Machine-learning estimates, not calculations

I4/mmm MoSi2(101) on P21/m HfS3(001) by estimated r²SCAN+rVV10 (remark: this method failed a lab check: work of separation) -> work of separation (WoS) 0.77 J/m2
Pm-3n W(110)/R-3c GaBO3(10-11) interface by estimated r²SCAN+rVV10 (remark: this method failed a lab check: work of separation) -> work of separation (WoS) 2.04 J/m2